Compound & Space group & Functional & Optical absorption edge at 1 μm⁻¹ (direct transitions only) [eV] \\
\hline
TlSiTe3 & C2/m & ML-r²SCAN+rVV10 shifted to the HSE06 gap & 1.5 \\